Estimated by a model fitted to DFT

With ML-r2SCAN+rVV10, we obtain for a LaH₂(111) (Fm3̄m)/Mo₂C(010) (Pbcn) junction a work of separation per unit area of 2.81 J/m2.